Surrogate-model predictions

When C_O–V_O pair carrying total charge +2 in hafnon, HfSiO4 is calculated with ML-predicted HSE06, the activation energy for migration is 2.3 eV. When vacancy-assisted Au on Si sites (with V_Si), q = -2 in 4H-SiC is calculated with ML-r2SCAN, the kinetic barrier to long-range diffusion is 3.47 eV. We ran surrogate HSE06 on substitutional N on the O sublattice diffusing with a O vacancy, q = -1 in GeO2 (P42/mnm) (rutile) and found that its migration energy is 3.79 eV. We ran surrogate r2SCAN on Cr(i), q = +1 in zinc-blende ZnTe and found that its energy barrier for diffusion (excluding formation) is 0.53 eV. When Y interstitial in charge state +1 in diamond is calculated with surrogate HSE06, the rate-limiting migration barrier is 2.61 eV. We ran ML-estimated HSE06 on Nb_Al + V_Al complex in charge state -1 in Al2O3 (C2/m) (θ-phase) and found that its diffusion barrier is 2.8 eV. When C substituting Cu and migrating via a Cu vacancy in fcc Cu is calculated with estimated r2SCAN, the hopping barrier for long-range diffusion is 0.96 eV. When migration of the vanadium interstitial in anatase TiO2 (+2 charge state) is calculated with ML-predicted r²SCAN, the migration barrier is 1.34 eV. When the +3 state of Co in interstitial configuration in monoclinic ZrO2 is calculated with estimated r2SCAN, the migration barrier is 3.51 eV. When vacancy-mediated As diffusion in BeO (P63mc) (wurtzite, on O's site, paired with a vacancy of O, charge -1) is calculated with ML-r2SCAN, the migration energy is 4.96 eV. When Pt_int in charge state +1 in InP (F-43m) (zinc-blende) is calculated with surrogate r2SCAN, the long-range migration barrier is 0.65 eV. When Be_i, q = 0 in bulk 2H-WS2 is calculated with ML-predicted r2SCAN, the migration barrier is 0.91 eV. We ran estimated r2SCAN on interstitially diffusing Al carrying total charge 0 in Si (Fd-3m) (diamond-cubic) and found that its migration barrier is 1.38 eV. We ran estimated HSE06 on mobile interstitial Cd with charge 0 in Y2O3 (bixbyite) and found that its activation energy for migration is 1.05 eV. When interstitial Re diffusion in YOF (R-3m) (rhombohedral, charge +2) is calculated with ML-estimated r2SCAN, the kinetic barrier to long-range diffusion is 2 eV. When the +1 state of the Sn interstitial in GaP (F-43m) (zinc-blende) is calculated with ML-predicted r2SCAN, the long-range migration barrier is 1.15 eV. We ran ML-predicted r2SCAN on Ta migration by the vacancy mechanism in GaN (P63mc) (wurtzite, on Ga's site, paired with a vacancy of Ga, charge -1) and found that its migration enthalpy is 2.66 eV. When the +4 state of the interstitial Hf atom in ZnS (F-43m) (zinc-blende) is calculated with estimated r2SCAN, the energy barrier for diffusion (excluding formation) is 1.63 eV. We ran estimated r2SCAN on the Bi_Ti-V_Ti pair in TiC (Fm-3m) (rock-salt) and found that its long-range migration barrier is 5.44 eV. When Cu(i) in charge state +2 in zinc-blende GaAs is calculated with ML-estimated HSE06, the migration barrier is 0.39 eV. We ran ML-predicted r2SCAN on vanadium migration by the interstitial mechanism in SiGe (F-43m) (ordered zinc-blende, charge -1) and found that its migration barrier is 1.34 eV. When Sn migration by the vacancy mechanism in Ge (Fd-3m) (diamond-cubic, on Ge's site, paired with a vacancy of Ge, charge 0) is calculated with ML-estimated HSE06, the activation energy for migration is 1.07 eV. When interstitial Te in the 0 charge state in LiTaO3 (R3c) (rhombohedral) is calculated with ML-r2SCAN, the long-range migration barrier is 1.07 eV. We ran ML-HSE06 on diffusing Zn interstitials with charge 0 in InGaAs2 (ordered zinc-blende) and found that its migration energy is 0.52 eV.